These calculated values have been blurred a little, so none is exact

Task: estimate the approximate HSE06 result for Mg_Al in corundum (Al2O3).
Answer: (0/-) charge transition level above the VBM 0.29 eV

Task: estimate the approximate HSE06 result for Ti on Ga's site next to interstitial O in β-Ga2O3 in C2/m.
Answer: (2+/+) charge transition level above the VBM 0.39 eV

Q: What does approximate HSE06 give for C on Ga's site next to a vacancy of N in wurtzite GaN in P63mc (remark: C_Ga–v_N can rearrange into a lower defect)?
A: The (+/0) charge transition level above the VBM is 3.03 eV.

Task: estimate the approximate HSE06 result for the Ga_Zr–Ti_Zr center in monoclinic ZrO2.
Answer: (2-/3-) charge transition level above the VBM 4.81 eV

Q: What does approximate HSE06 give for the Al_Hf–Ta_Hf center in HfO2 in Pca21?
A: The (2+/+) charge transition level above the VBM is 0.47 eV.

Q: What does approximate HSE06 give for the C_Si–V_Si center in beta-Si3N4 (remark: the host may rearrange around C_Si–v_Si(-2); C_Si–v_Si(-4) may not be converged; C_Si–v_Si can rearrange into a lower defect)?
A: The (2-/4-) charge transition level above the VBM is 3.94 eV.

Q: What does approximate HSE06 give for the N_Te–V_Zn center in cubic ZnTe (remark: N_Te–v_Zn(+1) can rearrange into a lower defect; the host may rearrange around N_Te–v_Zn(+1); N_Te–v_Zn can rearrange into a lower defect)?
A: The (+/0) charge transition level above the VBM is 0.43 eV.

Q: What does approximate HSE06 give for the Cl_C–O_i center in 4H-SiC?
A: The (0/-) charge transition level above the VBM is 2.84 eV.

Q: What does approximate HSE06 give for the Mg_B–N_B center in h-BN in P63/mmc (remark: Mg_B–N_B(-2) has rearranged away from the named sites; some electrons of Mg_B–N_B(-2) may be the host's own; the host may rearrange around Mg_B–N_B(-2))?
A: The (-/2-) charge transition level above the VBM is 5.95 eV.

Task: estimate the approximate HSE06 result for Al on Si's site next to interstitial H in alpha-quartz SiO2 in P3221 (remark: Al_Si–H_i(-2) is lower with its parts further apart).
Answer: (0/2-) charge transition level above the VBM 6.66 eV

Q: What does approximate HSE06 give for the Hf_Al–V_O center in rhombohedral LaAlO3 in R-3c?
A: The (+/0) charge transition level above the VBM is 4.76 eV.

Q: What does approximate HSE06 give for La on Zr's site in HfZrO4 in Pc (an ordered alloy) (remark: the host may rearrange around La_Zr(+1); the host may rearrange around La_Zr(+2))?
A: The (2+/+) charge transition level above the VBM is 0.24 eV.

Q: What does approximate HSE06 give for O on N's site next to Zn on Al's site in wurtzite AlN in P63mc?
A: The (+/0) charge transition level above the VBM is 0.32 eV.

Task: estimate the approximate HSE06 result for the Se_Si–Sn_Si center in diamond cubic Si.
Answer: (2+/+) charge transition level above the VBM 1.1 eV